# Predictions of a model fitted to DFT for materials that may not exist (not calculations)

According to ML-r²SCAN, a (20-1) slab of Sc3Sn4Al2 intermetallic (C2/m, no. 12) has a surface energy of 0.74 J/m². According to an ML model of a dielectric-dependent hybrid + SOC, the junction between Ba0.5Pb0.5HfO3 and La0.5Bi0.5LuO3, (001) orientation, at the in-plane lattice constant of PrScO3 (remark: this method failed a lab check) has an electron barrier from the first layer into the second of 0.30 eV. According to ML-r²SCAN, a (100) slab of lanthanum indium sulfide (LaInS3) (Pnma, no. 62) has an ionization potential of 6.17 eV. According to ML-r2SCAN+rVV10, amorphous 49.4HfO2-35.6ZrO2-14.9Al2O3 (mol%) (remark: a learned potential made the glass) has a Young's modulus of 147 GPa.